Estimates for ideal, clean interfaces

Formula  Theory  Remark  Work of separation [J m-2]
tetragonal MoO₂(100)/TmMg(110) interface  ML-r²SCAN+rVV10  -  3.63
P42/mnm MgF2(101) on P-3m1 Mg3Sb2(0001)  ML-r²SCAN+rVV10  -  0.69
Fm-3m Rh(111) on R-3m AgScO2(11-20)  ML-r²SCAN+rVV10  this method failed a lab check: work of separation  1.74
TiAl(101)/V-terminated V₃Si(001)  ML-r²SCAN+rVV10  this method has passed no lab check, and failed one on pairs that react  3.82
P42/mnm SnO2(101) on P3121 AlPO4(0001)  ML-r²SCAN+rVV10  -  2.27
Pd₃S(001)/LaMg₂(100) interface  ML-r²SCAN+rVV10  -  3.51
AlB2-type YSi₂(101̄1)/BaZnF₄(110) interface  ML-r²SCAN+rVV10  this method failed a lab check: work of separation  0.97
SrSn(010)/NbAs₂(201̄) interface  ML-r²SCAN+rVV10  -  1.33
Au(001)/LaInO₃(001)  ML-r²SCAN+rVV10  this method failed a lab check: a work of adhesion's change between two substrates  1.2
Ru₇B₃(101̄0)/Mg(101̄1) interface  ML-r²SCAN+rVV10  -  3.43
Pm-3m SrHg(111) on Cmcm BaPd(010)  ML-r²SCAN+rVV10  -  1.04
Re(0001)/KCl(001)  ML-r²SCAN+rVV10  this method failed a lab check: a work of adhesion's change between two substrates  0.36
TaAs(101)/Nb(111) interface  ML-r²SCAN+rVV10  -  3.69
NiSb₂(010)/Pt₃Si(110) interface  ML-r²SCAN+rVV10  -  1.99
Th(111)/Ba₂ZrS₄(001) interface  ML-r²SCAN+rVV10  this method failed a lab check: work of separation  1.02
Bi(011̄2)/BaSe₃(001) interface  ML-r²SCAN+rVV10  this method failed a lab check: work of separation  0.4
MgNb₂O₆(100)/Ca₂SnO₄(010) interface  ML-r²SCAN+rVV10  -  2.18
Imma Zn2SnO4(001) [spinel (100)] on Fm-3m CsF(100)  ML-r²SCAN+rVV10  -  0.94
Pt(111)/NiGe(111)  ML-r²SCAN+rVV10  this method has passed no lab check, and failed one on pairs that react  3.87
Pb(111)/V-terminated V₃Si(001)  ML-r²SCAN+rVV10  this method has passed no lab check, and failed one on pairs that react  2.14
La(111)/C54-structured TiSi₂(111)  ML-r²SCAN+rVV10  this method has passed no lab check, and failed one on pairs that react  2.62
LuMg(110)/Tm(0001) interface  ML-r²SCAN+rVV10  -  2.31
Pm-3m PdCu3(110) on Fd-3m Mg2GeO4(110)  ML-r²SCAN+rVV10  this method failed a lab check: work of separation  1.49
PtIn₂(110)/Al(100) interface  ML-r²SCAN+rVV10  -  1.94